Machine-learning estimates, not calculations

Compound  Functional  Remark  Work of separation [J/m2]
TiGa3(001)/MgGeP2(101) interface  estimated r2SCAN+rVV10  this method failed a lab check: work of separation  1.59
body-centered cubic W(100)/Ga2S3(010) interface  estimated r2SCAN+rVV10  this method failed a lab check: work of separation  2.28
Mg(10-10)/Ti5Si3(10-10) interface  estimated r2SCAN+rVV10  -  2.25
NiSb(10-11)/FeRh(111) interface  estimated r2SCAN+rVV10  -  3.64
RuIn3(001)/LiCl(100) interface  estimated r2SCAN+rVV10  -  0.32
PrMg(100)/NbB2(0001) interface  estimated r2SCAN+rVV10  -  3.77
W2B(211)/NiB(110) interface  estimated r2SCAN+rVV10  -  4.9
I4/mcm TiSb2(110) on Pnma Co2Si(001)  estimated r2SCAN+rVV10  -  2.69
W5Si3(101)/YScO3(110) interface  estimated r2SCAN+rVV10  this method failed a lab check: work of separation  1.96
P-6m2 NbN(10-11) on P42/mnm CoGa3(111)  estimated r2SCAN+rVV10  -  3.07
TaB2(0001)/ZnGa2O4(111) interface  estimated r2SCAN+rVV10  this method failed a lab check: work of separation  3.73
P6/mmm LaZn5(10-10) on Fm-3m Li2S(110)  estimated r2SCAN+rVV10  this method failed a lab check: work of separation  1.25
Mo5Si3(110)/Mn2Au(103) interface  estimated r2SCAN+rVV10  -  3.21
HfH2(101)/TiAl(001) interface  estimated r2SCAN+rVV10  -  3.65
Ti4O5(100)/MoP(0001) interface  estimated r2SCAN+rVV10  -  3.53
Hf(0001)/SrPd2(110) interface  estimated r2SCAN+rVV10  -  3.61
CuAu(101) on top of TiB(210) (FeB structure)  estimated r2SCAN+rVV10  this method has passed no lab check, and failed one on pairs that react  3.32
YPt3(100)/PtSn2(111) interface  estimated r2SCAN+rVV10  -  2.74
Fm-3m ThN(100) on Cmcm Y3Ge4(001)  estimated r2SCAN+rVV10  -  1.59
BeS(110)/GeAsSe(001) interface  estimated r2SCAN+rVV10  -  0.21
HfN(100)/Ca3SiO(100) interface  estimated r2SCAN+rVV10  this method failed a lab check: work of separation  0.82
P4mm PbTiO3(210) on F-43m CuI(100)  estimated r2SCAN+rVV10  -  0.77
GeSb2Te4(0001)/ZnSiN2(010) interface  estimated r2SCAN+rVV10  -  0.45
Cu3Au(100)/Ca2Al2O5(110) interface  estimated r2SCAN+rVV10  this method failed a lab check: work of separation  1.29